Learned estimates of DFT results for possibly hypothetical materials (not calculations):

Compound  Space group  System  Method  Result
Cs5KTi2O7  P21212  300 K  ML-r2SCAN  isotopically pure lattice thermal conductivity 0.55 W/(m K)
CsRbNb2N4  C2  -  ML-r2SCAN  mean lattice thermal conductivity with one isotope of each element at 300 K by the Boltzmann equation in r2SCAN 1.81 W/(m K)
Mn3Nb6O11  P-3m1  300 K  ML-r2SCAN+U  isotopically pure lattice thermal conductivity 13.1 W/(m K)
Ba4CuAgBi2  P4/mmm  temperature: 300  ML-r2SCAN  mean lattice thermal conductivity with one isotope of each element at 300 K by the Boltzmann equation in r2SCAN 0.77 W/(m K)
MgAlO(BO3)  Ccc2  300 K  ML-r2SCAN  isotopically pure lattice thermal conductivity 6.1 W/(m K)
CdZnP4  C2221  300 K  ML-r2SCAN  isotopically pure lattice thermal conductivity 6.3 W/(m K)
GaSi2P  R3m  -  ML-r2SCAN+rVV10  mean lattice thermal conductivity with one isotope of each element at 300 K by the Boltzmann equation in r2SCAN 71 W/(m K)
Ba4Li4Mn2P5N  P213  300 K  ML-r2SCAN  isotopically pure lattice thermal conductivity 1.80 W/(m K)